Surrogate-model predictions

monoclinic HfO2, migration of the Au interstitial, 1+ charge state by surrogate DFT (r2SCAN) → migration barrier 2.41 eV
m-ZrO2, V_Zr-K_i complex by ML-hybrid DFT (HSE06) → association energy (energy cost of separating the pair) for V_Zr[4-] + K_i[+] → (V_Zr-K_i)[3-] 2.84 eV
alpha-Al2O3, Fe_Al-Mg_Al complex by surrogate hybrid DFT (HSE06) → association energy (energy cost of separating the pair) for Fe_Al[+] + Mg_Al[-] → (Fe_Al-Mg_Al)[0] 0.68 eV